Output of a DFT surrogate for real and hypothetical materials:

Calculations on C16H8F3NP3 in P-1 with ML-r²SCAN+rVV10 yield a mean electron effective mass of 4.3 m_e. Calculations on Mg2PbSe4 in No. 62 with ML-r²SCAN yield a mean electron effective mass of 0.45 m_e. Calculations on Al19CrO30 in No. 1 with ML-r²SCAN+U yield a mean electron effective mass of 27.1 m_e. Calculations on C9H9BrN2O4 in No. 2 with ML-r²SCAN yield a mean electron effective mass of 7.3 m_e. Calculations on RbLaS2 in No. 166 with ML-r²SCAN+rVV10 yield a mean electron effective mass of 0.66 m_e. Calculations on Sc2TiSnO6 in No. 148 with ML-r²SCAN+rVV10 yield a mean electron effective mass of 2.9 m_e. With ML-r²SCAN+rVV10, we obtain for Na2ZnTcHgF10 in C2/c a mean electron effective mass of 1.58 m_e. Calculations on MgZn2Se2S in No. 36 with ML-r²SCAN+rVV10 yield a mean electron effective mass of 0.190 m_e.